Surrogate-model predictions

Within ML-predicted HSE06, interstitial Fe next to an interstitial Li atom in monoclinic HfO2 (P21/c) (remark: shallow levels aren't counted) is found to have a ε(+4/+3) referenced to the valence band edge of 1.6 eV.